crystal  functional  Ec − EF at the interface [eV]
rhodium(001)/Sn-terminated strontium stannate (010) interface  ML-r2SCAN+rVV10 with HSE06 band edges  1.30